RbHf8ZrN10 [I4/mmm] by ML-r2SCAN, quasi-harmonic to first order => r2SCAN-calculated average linear thermal expansivity at room temperature 7.1 ×10⁻⁶ K⁻¹
scandium antimonide (ScSb) [Fm-3m] by ML-r2SCAN+rVV10 => αV/3 at room temperature 10.6 ×10⁻⁶ K⁻¹
lithium dichromate (Li2Cr2O7) [P-3] by ML-r2SCAN, quasi-harmonic to first order => r2SCAN-calculated average linear thermal expansivity at room temperature 25.9 ×10⁻⁶ K⁻¹
BaAu3In3 [P-31m] by ML-r2SCAN, quasi-harmonic to first order => r2SCAN-calculated average linear thermal expansivity at room temperature 18.3 ×10⁻⁶ K⁻¹
Ba5O3Se2 [Immm] by ML-r2SCAN, quasi-harmonic to first order => r2SCAN-calculated average linear thermal expansivity at room temperature 15.8 ×10⁻⁶ K⁻¹
lanthanum dialuminide (LaAl2) [P6/mmm] by ML-r2SCAN meta-GGA => αV/3 at room temperature 10.4 ×10⁻⁶ K⁻¹
Ga4GeAs4P [Cc] by ML-r2SCAN+rVV10 => αV/3 at room temperature 6.5 ×10⁻⁶ K⁻¹
CrMnRuGe [Pm] by ML-r2SCAN meta-GGA => αV/3 at room temperature 11.9 ×10⁻⁶ K⁻¹
Ba2Sb [I4/mmm] by ML-r2SCAN+rVV10 => αV/3 at room temperature 18.3 ×10⁻⁶ K⁻¹
Zr3B4N [P-6m2] by ML-r2SCAN+rVV10, quasi-harmonic to first order => r2SCAN-calculated average linear thermal expansivity at room temperature 5.5 ×10⁻⁶ K⁻¹
CaBO3 [P21/c] by ML-r2SCAN meta-GGA => αV/3 at room temperature 6.5 ×10⁻⁶ K⁻¹
NbVAl2Si2 [P21/c] by ML-r2SCAN meta-GGA => αV/3 at room temperature 8.8 ×10⁻⁶ K⁻¹
NiSc6S4 [Cmcm] by ML-r2SCAN meta-GGA => αV/3 at room temperature 11.6 ×10⁻⁶ K⁻¹
MnS [F-43m] by ML-r2SCAN, quasi-harmonic to first order => r2SCAN-calculated average linear thermal expansivity at room temperature 2.8 ×10⁻⁶ K⁻¹
ScCu24Al7 [Pm-3m] by ML-r2SCAN meta-GGA => αV/3 at room temperature 14.9 ×10⁻⁶ K⁻¹
ScCo12B6 [R-3m] by ML-r2SCAN meta-GGA => αV/3 at room temperature 9.3 ×10⁻⁶ K⁻¹
MoFe4Ir [F-43m] by ML-r2SCAN meta-GGA => αV/3 at room temperature 9.0 ×10⁻⁶ K⁻¹
Ba6Si2GeS12 [Pbam] by ML-r2SCAN+rVV10, quasi-harmonic to first order => r2SCAN-calculated average linear thermal expansivity at room temperature 16.0 ×10⁻⁶ K⁻¹
FePd3 [Pm-3m] by ML-r2SCAN meta-GGA => αV/3 at room temperature 13.0 ×10⁻⁶ K⁻¹
Hf6N [P-31m] by ML-r2SCAN meta-GGA => αV/3 at room temperature 6.4 ×10⁻⁶ K⁻¹
zinc thioaluminate (ZnAl2S4) [I-4] by ML-r2SCAN, quasi-harmonic to first order => r2SCAN-calculated average linear thermal expansivity at room temperature 7.0 ×10⁻⁶ K⁻¹
BaMg15O16 [Cmmm] by ML-r2SCAN, quasi-harmonic to first order => r2SCAN-calculated average linear thermal expansivity at room temperature 12.6 ×10⁻⁶ K⁻¹
Hf2IrPtSnBi [Pmm2] by ML-r2SCAN, quasi-harmonic to first order => r2SCAN-calculated average linear thermal expansivity at room temperature 7.1 ×10⁻⁶ K⁻¹
YSe4 [P4/mbm] by ML-r2SCAN meta-GGA => αV/3 at room temperature 16.4 ×10⁻⁶ K⁻¹